Surrogate-model predictions for possibly hypothetical materials (not first-principles results)

Compound & Space group & System & Functional & Remark & Result \\
\hline
CdGeAsP & Cc & Li on Cd's site & an ML model of the study of a defect (r2SCAN, against HSE06's band edges) & further charges may be stable & defect formation energy E_f (EF at midgap, most favorable chemical potentials) 0.44 eV \\
ZrRh3B4 & P63/m & B and Rh on each other's sites, charge: 0 & ML-r²SCAN & - & formation energy of a pair of neighbouring anti-site defects 2.42 eV \\
junction between InAs1−xPx (x = 0.3125) and InxGa1−xAs (x = 0.625), pseudomorphic on InAs(001) & - & - & ML-HSE06 + spin-orbit coupling & this method failed a lab check & conduction band offset Ec(In0.625Ga0.375As) − Ec(InAs0.6875P0.3125) -0.12 eV \\
CrGeNbO6 & P4_2nm, no. 102 & - & ML-r²SCAN & - & effective mass of electrons 1.64 m_e \\
junction between β-Al0.25In0.25Ga1.5O3 and β-(AlxGa1−x)2O3 (x = 0.625), pseudomorphic on β-Ga2O3(001) & - & - & an ML model of a dielectric-dependent hybrid + spin-orbit coupling & this method failed a lab check & valence band offset Ev(β-Al0.25In0.25Ga1.5O3) − Ev(β-Al1.25Ga0.75O3) 0.20 eV \\
Ni2IBr3O12 & Pa-3, no. 205 & - & ML-r2SCAN+U and HSE06 & - & total (electronic + ionic) dielectric constant 6.8 \\
RbPrCdSe3 & P-3m1, no. 164 & - & ML-HSE06+D3 & - & formation energy -1.53 eV/atom \\
Sr2ScGaS5 & Cmc21 & Mg on Ga's site, in the growth that favours it most & ML-r2SCAN with HSE06 band edges & further charges may be stable & E_form (EF at midgap) 0.21 eV \\
Mn2Sc3 & I4/mmm, no. 139 & neutral vacancy on the Sc sublattice, at the Sc-rich extreme & ML-r²SCAN & - & defect formation enthalpy ΔHf 1.79 eV \\
Ca4YS5 (103) surface & I4/mmm, no. 139 & - & ML-r2SCAN+rVV10 & - & γ_surf 0.79 J m⁻² \\
Nd2Mn2Co15 (10-11) surface & R-3m, no. 166 & - & ML-r²SCAN & - & adsorption energy E_ads of O at the r2SCAN level -1.56 eV \\
Y10In12Ga5Ag3 & Im-3 & (310) surface & ML-RPBE & - & DFT-RPBE adsorption energy E_ads of H -0.55 eV \\